Crystal  Symmetry  Functional  Universal anisotropy factor A_U
SrIr4Lu2Ge4  I-42m  ML-r2SCAN meta-GGA  0.133
WMo3Sb4Se4  P3m1  ML-r2SCAN+rVV10  2.13
HfTa8B4MoPt  P6/mmm  ML-r2SCAN meta-GGA  0.125
BaSr2P2Ir4Au12  I-43m  ML-r2SCAN meta-GGA  0.74
La2Sr2O5  Pnma  ML-r2SCAN meta-GGA  0.31
Ca3GaAs3  Pnma  ML-r2SCAN+rVV10  0.244
NbCoB3  Cmcm  ML-r2SCAN meta-GGA  0.068
Cd7InP2Te2  I4/mmm  ML-r2SCAN meta-GGA  0.50
Mg2FeCo2  Immm  ML-r2SCAN meta-GGA  1.10
Si2RhF6  P21/c  ML-r2SCAN meta-GGA  3.6
TbMg(SO4)(OH)3  Pnma  ML-r2SCAN meta-GGA  0.32
YLa2ZnAl  I-4m2  ML-r2SCAN meta-GGA  0.63
Al4GeO8  C2/m  ML-r2SCAN+U  0.58
La4Hf2Ni3As2Pd17  P4mm  ML-r2SCAN meta-GGA  0.230
Sr2Zr7O16  R-3  ML-r2SCAN meta-GGA  0.195
Bi3Sc2S7  C2/m  ML-r2SCAN meta-GGA  1.69
Sc2LaZn9  R-3m  ML-r2SCAN meta-GGA  0.075
GdNiGa4  Cmcm  ML-r2SCAN meta-GGA  0.282
Ca3La9Ga16Ag16  Pmmm  ML-r2SCAN meta-GGA  0.225
CuV2Mo2O10  P-1  ML-r2SCAN meta-GGA  1.23
Ti3TaO4  Pm-3m  ML-r2SCAN meta-GGA  1.04
CaNi6SiAs3  P-6m2  ML-r2SCAN meta-GGA  0.091
Sr6MgZr(BO3)6  R-3  ML-r2SCAN meta-GGA  0.253
CuZrZn4  I4/mcm  ML-r2SCAN meta-GGA  1.34